{"formula": "(11-1) ordered K4Mg0.5Zn0.5P14 surface", "sg": "P-1, #2", "case": "from the bulk band edges", "xc": "ML-HSE06", "valence band maximum below the vacuum level [eV]": 4.5}